Machine-learning estimates, not calculations

* HfO2, Ni_Hf–V_Hf pair, q = +2, monoclinic: ML-predicted r2SCAN hopping barrier for long-range diffusion 3.04 eV